Neural-network predictions for known or invented materials (not first-principles results).

When tetragonal AgInS$_{4}$Zn$_{2}$ (I$\bar{4}$2m) is calculated with ML-HSE06 with spin-orbit coupling where it matters, averaged at 300 K, over all directions, the mean hole mass in HSE06 is 0.92 mₑ.
When AgSbCl4 (C2/c) is calculated with ML-r2SCAN+rVV10, the hole mass is 2.49 m_e.
When orthorhombic CuNa$_{2}$P (Cmcm) is calculated with ML-r2SCAN meta-GGA, the hole mass is 0.74 m_e.
When monoclinic NO$_{7}$Ta$_{2}$ (Pm) is calculated with ML-r2SCAN meta-GGA, the hole mass is 3.5 m_e.
When triclinic KMnRbS$_{3}$ (P$\bar{1}$) is calculated with ML-r2SCAN+rVV10, the hole mass is 2.66 m_e.
When BaCa6V4O17 (R-3m) is calculated with ML-r2SCAN meta-GGA, the hole mass is 5.9 m_e.
We ran ML-r2SCAN+rVV10 on cubic Br$_{6}$Cs$_{2}$Nb (Fm$\bar{3}$m) and found that its hole mass is 6.8 m_e.
When Sc2MoO6 (P321) is calculated with ML-r2SCAN+U, the hole mass is 5.8 m_e.